Estimates, from a fitted model

Columns: ML-estimated Debye temperature [K]; ML-estimated bulk modulus [GPa]; ML-estimated maximum zone-centre phonon frequency [meV]
Na₂GeAs₂ 231, 27, 36.4
Be₂ZnH₂₀N₂O₆F₈ 379, 24, 380
Y₄ZrS₈ 338, 78, 46.3
Na₉Al₄TlS₁₁ 271, 30, 59.7
Cs₀.₉₆Rb₀.₀₄Fe₂Se₃ 165, 18, 37.4
TiAgSn4 233, 76, 25.5
SmAlTe 245, 56, 37.0
S₆Pd₂.₇₄Al₄.₂₆ 291, 59, 60.6
NdNi₃Bi₃PS₄ 246, 80, 53.6
LiAl0.33Zn0.67 391, 42, 50.5
YCo₃Al₉ 558, 120, 49.7
MgSnS₂ 296, 47, 40.4
La₃Ta₂N₅O₂ 409, 170, 99.6
Ce₃CdSb₅ 208, 64, 21.7
Na₅Sb₇ 174, 20, 24.9
CuVSb 288, 90, 32.1
Ba₅Eu₄Al₃P₉ 252, 45, 46.0
Ca2YIrO6 457, 150, 87.7
Mo5Si1.59P1.41 (space group I4/mcm) 401, 240, 60.6
ErAsPt 250, 130, 23.4
AgTe2O4 213, 39, 88.8
Cu₂SnO₄ 418, 120, 84.7
NbTaSi 407, 210, 53.4
KCuNbO3 333, 60, 97.5